Output of a DFT surrogate for real and hypothetical materials

Compound & Symmetry & Method & Result \\
\hline
GaFe5Rh6 & Immm & ML-DFT-r2SCAN & energetic preference for ferromagnetism over the lowest-lying alternative ordering 43 meV per magnetic atom \\
Ir₂PtTi & C2 & ML-DFT-r2SCAN & real part ε1 of the complex permittivity for 633 nm light 16.7 \\
Al₃In₂SnSr₅ & P6̄m2 & ML-DFT-r2SCAN & bulk modulus 36 GPa \\
Al₄BaCdO₈ & Imm2 & ML-DFT-r2SCAN & maximum longitudinal piezoelectric modulus e 1.23 C/m2 \\